Neither calculated nor measured, every value below is a machine-learned model's estimate of what the named method would find. Some random noise has been added.

In surrogate HSE06, the pair dissociation energy (energy needed to split the neutral pair into isolated neutral defects) associated with a single S interstitial and an interstitial vanadium atom side by side in SnO is about -0.45 eV.
For Si substituting for Sr as a nearest neighbour of an empty O lattice site in tetragonal SrTiO3, we find the surrogate HSE06 defect binding energy (pair and separate parts all uncharged, positive means bound) to be 0.4 eV.
The predicted association energy (energy released on pairing, with all species neutral) for the Te_O substitutional defect and the C interstitial on neighbouring sites in bixbyite Y2O3, using surrogate HSE06, is 1.2 eV.
For the association energy (energy released on pairing, with all species neutral) for interstitial Pd directly beside a vacant F site in fluorite CaF2, the surrogate HSE06 value is 2.1 eV.
Here the defect-pair binding energy (all species neutral, positive for attraction) for monoclinic HfO2 with one Sn atom in place of a host Hf atom sitting right next to interstitial Cu is given by surrogate HSE06 as 0.55 eV.
Within surrogate HSE06, the pairing energy (isolated neutral defects minus neutral pair, positive if bound) for the W-on-Mo substitution and Ga at a site normally held by Mo in adjacent positions in the monolayer MoSe2 lattice comes to 0.72 eV.
Turning to the Pd interstitial trapped at the S monovacancy in ZnS, the surrogate HSE06 pair binding energy (neutral charge states, negative if unbound) amounts to 3.48 eV.
Modelling the first-neighbour pair formed by Ag on the Ga sublattice and Cl at a site normally held by As in zinc-blende GaAs (remark: all defects neutral) with surrogate HSE06, one finds that the defect-defect binding energy is 2.4 eV.
The surrogate HSE06 number for the pair binding energy (neutral charge states, negative if unbound) of an extra Co atom between lattice sites immediately neighbouring N on the O sublattice in TiO2 (I41/amd) is 2.7 eV.
For substitutional Ti on the Zr site and the O monovacancy in adjacent positions in the zircon, ZrSiO4 lattice (remark: all defects neutral), surrogate HSE06 gives the binding energy as about 0.29 eV.
Surrogate HSE06 binding energy (neutral pair relative to its separate neutral parts, positive if bound) for the C-on-Mo substitution and Bi on the Mo sublattice in adjacent positions in the monolayer MoS2 lattice: 1.4 eV.
